Compound  Functional  Remark  Ideal work of separation with unrelaxed surfaces [J/m^2]
Au3Zn on a-HfSiO4, with 4.5 O/nm² at the interface  ML-DFT-r2SCAN  a learned potential made the glass  2.08